Machine-learning estimates, not calculations

At the ML-HSE06 level, As replacing a Si atom next to Te at a C site in 4H-SiC shows an energy released by the reaction As_Si(+1) + Te_C(0) → As_Si–Te_C(+1) of 0.44 eV.
According to estimated HSE06, the Ag_Ge-In_Ge complex in α-Ge has a E_B (neutral) of 0.79 eV.
According to ML-estimated HSE06, Sc substituting for Ga with one Ti atom in place of a host Ga atom as its nearest neighbour in beta-Ga2O3 in C2/m has a Fermi-level-dependent binding energy at the conduction band's bottom of 0.05 eV.
According to ML-HSE06, a complex of the F-on-Si substitution and substitutional P on the Ge site at nearest-neighbour separation in zinc-blende SiGe (an ordered alloy) has a binding energy (positive if they attract) (Fermi level at mid-gap) of 1.01 eV.
At the ML-predicted HSE06 level, a complex of Be substituting for Ga and Sr substituting for Ga in alpha-GaN shows a binding energy (positive if they attract) (Fermi level at the valence band's top) of 1.4 eV.
At the estimated HSE06 level, lithium in place of one zirconium atom beside gallium substituting for zirconium in monoclinic ZrO2 shows an association energy for Ga_Zr(-1) + Li_Zr(-3) → Ga_Zr–Li_Zr(-4) of -0.21 eV.
At the surrogate HSE06 level, a complex of cadmium on the aluminum site and a sodium interstitial in wurtzite AlN in P63mc shows a binding energy (positive if they attract) (Fermi level at the valence band's top) of 0.06 eV.
At the ML-HSE06 level, Mn on Hf's site next to a vacancy of O in m-HfO2 shows an association energy for Mn_Hf(-2) + v_O(0) → Mn_Hf–v_O(-2) of 0.72 eV.